Values estimated by a neural network for materials that may not exist (not calculations):

With ML-r²SCAN+rVV10, we obtain for a-SnHfWOx (Sn:Hf:W = 84:9:7) (remark: a learned potential made the glass) a modulus of elasticity of 123 GPa.